Machine-learning estimates, not calculations

## orthorhombic SrGd2O4(001)/half-Heusler LiZnP(110) interface
surrogate r²SCAN+rVV10 results
interfacial work of separation: 0.73 J/m2

## tetragonal TaAs(001)/fcc Pt(111) interface
surrogate r²SCAN+rVV10 results
interfacial work of separation: 6.28 J/m2

## cubic ZrMo2(110)/tetragonal PdHg(110) interface
surrogate r²SCAN+rVV10 results
interfacial work of separation: 3.3 J/m2

## hexagonal NbN(10-10)/orthorhombic Sr2PdO3(001) interface
surrogate r²SCAN+rVV10 results
remark: this method failed a lab check: work of separation
interfacial work of separation: 0.78 J/m2

## Pm-3m ScPt3(111) on I4/mmm NbGa3(112)
surrogate r²SCAN+rVV10 results
interfacial work of separation: 3.77 J/m2

## tetragonal Ni2B(110)/hexagonal Nb3Se4(10-10) interface
surrogate r²SCAN+rVV10 results
interfacial work of separation: 2.07 J/m2

## Mg(0001) on FeSi-type RhSi(001)
surrogate r²SCAN+rVV10 results
remark: this method has passed no lab check, and failed one on pairs that react
interfacial work of separation: 2.15 J/m2

## R-3m Bi2Se3(0001) on I4/mmm Ba2PbO4(001)
surrogate r²SCAN+rVV10 results
interfacial work of separation: 0.34 J/m2

## hcp Er(0001)/cubic LiCl(100) interface
surrogate r²SCAN+rVV10 results
remark: this method failed a lab check: work of separation
interfacial work of separation: 0.5 J/m2

## cubic ZrMo2(111)/monoclinic Nb2O5(100) interface
surrogate r²SCAN+rVV10 results
remark: this method failed a lab check: work of separation
interfacial work of separation: 3.7 J/m2

## Pt3Sn(111) on Ta-terminated 211 MAX-type Ta2AlC(0001)
surrogate r²SCAN+rVV10 results
remark: this method has passed no lab check, and failed one on pairs that react
interfacial work of separation: 4.75 J/m2

## tetragonal Sn(100)/body-centered tetragonal In(101) interface
surrogate r²SCAN+rVV10 results
interfacial work of separation: 1.04 J/m2

## tetragonal Ta2Se(001)/CsCl-type TlCl(100) interface
surrogate r²SCAN+rVV10 results
remark: this method failed a lab check: work of separation
interfacial work of separation: 0.25 J/m2

## fcc Rh(100)/anti-ThCr2Si2-type Gd2BiO2(001) interface
surrogate r²SCAN+rVV10 results
interfacial work of separation: 3.8 J/m2

## C2/m TaAs2(20-1) on F-43m CdTe(100)
surrogate r²SCAN+rVV10 results
remark: this method failed a lab check: work of separation
interfacial work of separation: 0.48 J/m2

## hexagonal Zr(10-10)/orthorhombic Sr3As4(010) interface
surrogate r²SCAN+rVV10 results
remark: this method failed a lab check: work of separation
interfacial work of separation: 2.37 J/m2

## P21/c As2Se3(010) on I-43d Th3P4(110)
surrogate r²SCAN+rVV10 results
interfacial work of separation: 0.78 J/m2

## TiSi2-type RuAl2(111)/tetragonal PtS(110) interface
surrogate r²SCAN+rVV10 results
interfacial work of separation: 2.64 J/m2

## rhombohedral Pt3Te4(0001)/fcc Cu(100) interface
surrogate r²SCAN+rVV10 results
interfacial work of separation: 1.52 J/m2

## AgMg(110) on V-terminated 211 MAX-type V2AlC(0001)
surrogate r²SCAN+rVV10 results
remark: this method has passed no lab check, and failed one on pairs that react
interfacial work of separation: 3.31 J/m2

## tetragonal BaTiO3(110)/orthorhombic Ca3VN3(001) interface
surrogate r²SCAN+rVV10 results
interfacial work of separation: 1.81 J/m2

## orthorhombic TlI(111)/loellingite FeAs2(010) interface
surrogate r²SCAN+rVV10 results
interfacial work of separation: 0.48 J/m2

## cubic Ge(110)/tetragonal Cu2CdGeSe4(103) interface
surrogate r²SCAN+rVV10 results
interfacial work of separation: 1.2 J/m2

## rhombohedral AgScO2(0001)/orthorhombic PtF4(010) interface
surrogate r²SCAN+rVV10 results
interfacial work of separation: 1.29 J/m2